Machine-learning estimates, not calculations

crystal & space group & system & theory & remark & result \\
\hline
2H-tungsten disulfide & - & Zn$_{W}$–N$_{S}$ center & ML-estimated HSE06 & shallow levels aren't counted & (0/1-) level relative to the valence band maximum 0.24 eV \\
α-alumina & - & F$_{i}$–Re$_{Al}$ center & surrogate HSE06 & - & binding energy E$_b$ for n-type limit, E$_F$ = E$_c$ (isolated defects minus complex) -0.27 eV \\
CuAu-I ordered In$_{0.5}$Ga$_{0.5}$As & - & v$_{Ga}$–O$_{As}$ center, chemically ordered alloy & surrogate HSE06 & shallow levels aren't counted & (0/1-) level relative to the valence band maximum 0.07 eV \\
4H-SiC & P63mc & Pd on C's site next to Sn on C's site & ML-estimated HSE06 & - & binding energy E$_b$ for Pd$_{C}$[2-] + Sn$_{C}$[0] → (Pd$_{C}$-Sn$_{C}$)[2-] (isolated defects minus complex) 0.22 eV \\